Surrogate-model predictions

crystal & space group & system & method & remark & result \\
\hline
cubic scandium oxide & - & N on the O site neighboring an interstitial Be atom & ML-predicted HSE & shallow levels aren't counted & (6+/4+) CTL above the VBM 0.98 eV \\
2H-tungsten disulfide & P6_3/mmc, hexagonal & C on the S site neighboring Te on the S site & estimated HSE & - & pairing energy for neutral defects (energy cost of separating the pair) 0.35 eV \\
zinc-blende CdTe & F-43m & Ti on Cd's site next to a vacancy of Cd & surrogate HSE & - & pairing energy for Ti(Cd)²⁺ + V(Cd)⁰ -> (Ti(Cd)–V(Cd))²⁺ (energy cost of separating the pair) 0.27 eV \\
antiferrodistortive strontium titanate & - & Ag on the Ti site neighboring an interstitial Ni atom & ML-HSE & - & pairing energy for EF at midgap (energy cost of separating the pair) 0.67 eV \\
HfSiO4 & I41/amd & Be on Si's site next to Sn on Hf's site & estimated HSE & - & pairing energy for Be(Si)⁻ + Sn(Hf)⁰ -> (Be(Si)–Sn(Hf))⁻ (energy cost of separating the pair) 0.24 eV \\
HfZrO4 & Pc & Fe on Hf's site next to Re on Zr's site, an ordered alloy & ML-estimated HSE & shallow levels aren't counted & (-/2-) CTL below the CBM 1.66 eV \\
wurtzite zinc oxide & - & Re on the Zn site neighboring interstitial Zn & surrogate HSE & shallow levels aren't counted & (3+/2+) CTL above the VBM 1.86 eV \\
alpha-quartz silica & P3_221, trigonal & C on the Si site neighboring Y on the Si site & surrogate HSE & shallow levels aren't counted & (0/-) CTL above the VBM 2.38 eV \\
alpha-Al2O3 & R-3c & W on Al's site next to a vacancy of O & surrogate HSE & shallow levels aren't counted & (0/-) CTL below the CBM 2.03 eV \\
rhombohedral lanthanum aluminate & - & Ga hopping between interstitial positions, +3 charge state & surrogate r²SCAN & - & migration barrier 0.93 eV \\
IGZO & P2/m, monoclinic & N on the O site neighboring Zn on the Ga site, alloy with ordered site occupancy & surrogate HSE & shallow levels aren't counted & (4+/3+) CTL above the VBM 0.8 eV \\
cuprous oxide & Pn-3m, cubic & Mn on the Cu site neighboring an interstitial Be atom & surrogate HSE & - & pairing energy for Mn(Cu)⁰ + Be(i)⁰ -> (Mn(Cu)–Be(i))⁰ (energy cost of separating the pair) 0.33 eV \\
beta-gallium oxide & - & Mg on the Ga site neighboring an interstitial K atom & estimated HSE & - & pairing energy for EF at midgap (energy cost of separating the pair) 0.67 eV \\
β-silicon nitride & P6_3/m, hexagonal & O on the N site neighboring an interstitial Be atom & ML-estimated HSE & - & pairing energy for EF at the CBM (energy cost of separating the pair) 1.05 eV \\
wurtzite gallium nitride & P6_3mc, hexagonal & Cu on the Ga site neighboring Hf on the Ga site & ML-predicted HSE & - & pairing energy for Cu(Ga)⁰ + Hf(Ga)⁺ -> (Cu(Ga)–Hf(Ga))⁺ (energy cost of separating the pair) 0.17 eV \\
A-lanthanum oxide & - & Ba on the La site neighboring an interstitial Na atom & ML-estimated HSE & - & pairing energy for neutral defects (energy cost of separating the pair) 4.75 eV \\
wurtzite aluminum nitride & - & V(Al)-mediated Re(Al) diffusion, -3 charge state & estimated HSE & - & migration barrier 2.88 eV \\
silicon-I & - & lattice vacancy neighboring an interstitial Mn atom & surrogate HSE & - & pairing energy for EF at the CBM (energy cost of separating the pair) 2.78 eV \\
zinc-blende SiGe & F-43m, cubic & C on the Si site neighboring N on the Si site, alloy with ordered site occupancy & ML-predicted HSE & - & pairing energy for C(Si)⁰ + N(Si)⁺ -> (C(Si)–N(Si))⁺ (energy cost of separating the pair) 0.04 eV \\
rutile germanium dioxide & - & V(O)-mediated C(O) diffusion, +2 charge state & ML-estimated HSE & - & migration barrier 2.35 eV \\
monoclinic zirconia & P2_1/c, monoclinic & Sc on the Zr site neighboring an interstitial Fe atom & estimated HSE & - & pairing energy for Sc(Zr)⁻ + Fe(i)³⁺ -> (Sc(Zr)–Fe(i))²⁺ (energy cost of separating the pair) 1.02 eV \\
tetragonal rutile tin dioxide & - & La on the Sn site neighboring W on the Sn site & ML-predicted HSE & - & pairing energy for La(Sn)⁻ + W(Sn)⁺ -> (La(Sn)–W(Sn))⁰ (energy cost of separating the pair) 0.79 eV \\
4H-SiC & P63mc & Au on Si's site next to interstitial Na & ML-predicted HSE & - & pairing energy for Au(Si)²⁻ + Na(i)⁺ -> (Au(Si)–Na(i))⁻ (energy cost of separating the pair) 1.57 eV \\
zinc-blende InP & F-43m & Nb on In's site next to interstitial H & surrogate HSE & - & pairing energy for neutral defects (energy cost of separating the pair) 0.72 eV \\
bcc niobium & - & V(Nb)-mediated Pt(Nb) diffusion & ML-predicted r²SCAN & - & migration barrier 1.39 eV \\
ferroelectric orthorhombic hafnium oxide & - & Ca on the Hf site neighboring N on the O site & ML-HSE & shallow levels aren't counted & (2-/3-) CTL above the VBM 2.55 eV \\
zinc-blende ZnSe & F-43m, cubic & F on the Se site neighboring an interstitial Fe atom & ML-HSE & shallow levels aren't counted & (+/0) CTL above the VBM 2.02 eV \\
C & Fd-3m & F on C's site next to Zr on C's site & ML-HSE & - & pairing energy for F(C)²⁻ + Zr(C)⁰ -> (F(C)–Zr(C))²⁻ (energy cost of separating the pair) 5.27 eV \\
zinc-blende boron nitride & - & V(B)-mediated K(B) diffusion, -5 charge state & surrogate HSE & - & migration barrier 3.57 eV \\
Mo & Im-3m & Zn migration by the vacancy mechanism, bcc, on Mo's site, paired with a vacancy of Mo & surrogate r²SCAN & - & migration barrier 1.52 eV \\
cubic gallium arsenide & - & Ca on the Ga site neighboring N on the As site & surrogate HSE & - & pairing energy for Ca(Ga)⁻ + N(As)⁰ -> (Ca(Ga)–N(As))⁻ (energy cost of separating the pair) 0.89 eV \\
cubic indium oxide & - & Mo on the In site neighboring W on the In site & ML-predicted HSE & shallow levels aren't counted & (4+/3+) CTL above the VBM 2 eV \\